The numbers that follow are not calculations or measurements: all are machine-learned estimates of what the specified method would give. Some random noise has been added.

For an extra Ru atom between lattice sites at the junction of Nb3Ge and SiGe(110) (remark: an idealized interface), the estimated r2SCAN minimum segregation energy (interface minus semiconductor interior, at the most favourable site) is -2.0 eV.
The segregation energy (dopant energy at the best interface site minus that inside the semiconductor) obtained with estimated r2SCAN for In at a site normally held by Ge where ZrC (rock salt) meets Ge(110) (remark: an idealized interface) is -0.7 eV.
According to estimated r2SCAN, the interface segregation energy (referenced to the dopant inside the semiconductor, negative if the best interface site attracts it) for an extra Al atom between lattice sites at the interface of SiGe(001) with an overlayer of HfSi2 (remark: an idealized interface) equals about -2.5 eV.
Estimated r2SCAN | a substitutional Se atom at the boundary between Si(001) and a film of ScAs (rock salt) (remark: an idealized interface) | interface segregation energy | about -1.61 eV
In the estimated r2SCAN description of one Ru atom in an interstitial position where amorphous Zr0.6Tm0.4O1.54N0.17 meets Si(001) (remark: an idealized interface; a learned potential made the glass), the segregation energy (best interface site versus semiconductor bulk, negative values favour pile-up) is -1.6 eV.
Estimated r2SCAN predicts the segregation energy (final minus initial energy as the dopant leaves the semiconductor interior for the best interface site) for the Sc3Si5/SiGe(001) interface with one Pd atom in an interstitial position (remark: an idealized interface) to be -2.0 eV.
Evaluating the best-site segregation energy (interface minus semiconductor interior) for the LaGe/Si(001) heterointerface hosting Al substituting for Si (remark: an idealized interface) with estimated r2SCAN gives -1.2 eV.
For the segregation energy (final minus initial energy as the dopant leaves the semiconductor interior for the best interface site) for one Pt atom in an interstitial position located at the Si(111)/VN (rock salt) boundary (remark: an idealized interface), the estimated r2SCAN value is about -0.6 eV.
Q: What is the estimated r2SCAN segregation energy (energy change on moving the dopant from inside the semiconductor to its most stable interface site) for one Si atom in place of a host Ge atom placed at the Os-on-Ge(001) interface (remark: an idealized interface)? A: -0.7 eV.
If you need the segregation energy per dopant atom for the CaGe/Ge(001) heterointerface hosting one N atom in an interstitial position (remark: an idealized interface), estimated r2SCAN gives -2.82 eV.
